- amorphous SiO2/HfO2 interface modified by an oxide layer of 75 at.% Zr and 25 at.% Mo on a cation basis: ML-DFT-r2SCAN (remark: a learned potential made the glass; this method failed a lab check; the HfO2 is largely crystalline) threshold shift -0.143 V
- terbium nickel phosphide TbNiP (Pnma), neutral Ni vacancy, Ni-rich: ML-DFT-r2SCAN formation energy 0.64 eV